Surrogate-model predictions

ferroelectric orthorhombic HfO2, interstitial K atom and Si substituting for O on neighbouring sites; ML-estimated HSE06 (remark: shallow levels aren't counted); ε(+7/+5) − E_V: 2.02 eV